Estimates for ideal, clean interfaces

When a film of Zr(0001) on TiO2(001) (anatase structure) is calculated with surrogate r2SCAN+rVV10 (remark: this method failed a lab check: a work of adhesion's change between two substrates), the work of separation is 2.81 J/m².
We ran surrogate r2SCAN+rVV10 on the B(11-20)/ScAlO3(100) interface and found that its work of separation is 3.07 J/m².
When a film of Ir(111) on Mo2C(110) (ζ-Fe2N structure) is calculated with surrogate r2SCAN+rVV10 (remark: this method has passed no lab check, and failed one on pairs that react), the work of separation is 4.65 J/m².
We ran surrogate r2SCAN+rVV10 on P-6m2 WC(11-20) on Immm Nb3B4(001) and found that its work of separation is 4.4 J/m².
When Pm-3m TbZn(100) on P63/mmc NiSb(10-10) is calculated with surrogate r2SCAN+rVV10, the work of separation is 2.62 J/m².
We ran surrogate r2SCAN+rVV10 on the CaZnF4(101)/Mg2Sn(110) interface and found that its work of separation is 1.59 J/m².
We ran surrogate r2SCAN+rVV10 on the Ti3Al(0001)/CsCuO(110) interface (remark: this method failed a lab check: work of separation) and found that its work of separation is 0.7 J/m².
We ran surrogate r2SCAN+rVV10 on the Ru(0001)/AuSn4(010) interface and found that its work of separation is 2.77 J/m².
We ran surrogate r2SCAN+rVV10 on the CoAl(110)/Ag(110) interface and found that its work of separation is 2.51 J/m².
When the NdZn(111)/Ni3C(01-12) interface is calculated with surrogate r2SCAN+rVV10, the work of separation is 3.66 J/m².
We ran surrogate r2SCAN+rVV10 on the SrRuO3(010)/CuAu(001) interface and found that its work of separation is 3.01 J/m².
When the La2BiO2(101)/ZnAl2S4(110) interface is calculated with surrogate r2SCAN+rVV10 (remark: this method failed a lab check: work of separation), the work of separation is 1.2 J/m².
When Cmc21 Bi2SiO5(100) on I-4 ZnGa2Se4(100) is calculated with surrogate r2SCAN+rVV10, the work of separation is 0.78 J/m².
We ran surrogate r2SCAN+rVV10 on I4/mmm Pt2Si(101) on Fm-3m VN(100) and found that its work of separation is 1.68 J/m².
When P-3m1 CaI2(0001) on Pnma MoO3(100) is calculated with surrogate r2SCAN+rVV10, the work of separation is 0.15 J/m².
We ran surrogate r2SCAN+rVV10 on P63/mcm Y5Si3(0001) on P6/mmm HfB2(0001) and found that its work of separation is 3.7 J/m².
When the Ti8C5(0001)/LiO(0001) interface is calculated with surrogate r2SCAN+rVV10 (remark: this method failed a lab check: work of separation), the work of separation is 10.87 J/m².
We ran surrogate r2SCAN+rVV10 on the TmOI(001)/Cs2PtC2(10-10) interface and found that its work of separation is 0.32 J/m².
When the KErS2(10-14)/AlAs(110) interface is calculated with surrogate r2SCAN+rVV10, the work of separation is 0.69 J/m².
We ran surrogate r2SCAN+rVV10 on the GaAs(100)/SrHfO3(101) interface and found that its work of separation is 1.26 J/m².
When I-42d CuGaSe2(101) on F-43m TiNiSn(110) is calculated with surrogate r2SCAN+rVV10, the work of separation is 1.86 J/m².
When the CoCr2O4(110)/Ag2SO4(011) interface is calculated with surrogate r2SCAN+rVV10, the work of separation is 1.11 J/m².
When Fm-3m HfC(100) on Fddd TiSi2(001) is calculated with surrogate r2SCAN+rVV10, the work of separation is 2.35 J/m².
When P3121 IrGe4(10-11) on Cmmm Ta5B6(010) is calculated with surrogate r2SCAN+rVV10, the work of separation is 3.3 J/m².
When the B(10-11)/MgTe(10-10) interface is calculated with surrogate r2SCAN+rVV10, the work of separation is 1.35 J/m².
When the PrH2(110)/HfH2(112) interface is calculated with surrogate r2SCAN+rVV10, the work of separation is 1.6 J/m².
When the bcc W(110)/PtSi(100) interface is calculated with surrogate r2SCAN+rVV10, the work of separation is 4.19 J/m².
When Im-3m Nb(110) on Pnma PtGe(101) is calculated with surrogate r2SCAN+rVV10, the work of separation is 4.02 J/m².
When Pm-3m PrCd(111) on Pnma NdGaO3(110) is calculated with surrogate r2SCAN+rVV10 (remark: this method failed a lab check: work of separation), the work of separation is 1.99 J/m².
We ran surrogate r2SCAN+rVV10 on the BaPd(111)/CdCl2(0001) interface (remark: this method failed a lab check: work of separation) and found that its work of separation is 0.4 J/m².
We ran surrogate r2SCAN+rVV10 on the TmNiSb(110)/InAs(110) interface and found that its work of separation is 1.85 J/m².
We ran surrogate r2SCAN+rVV10 on the tetragonal GeO2(100)/KH(100) interface and found that its work of separation is 0.44 J/m².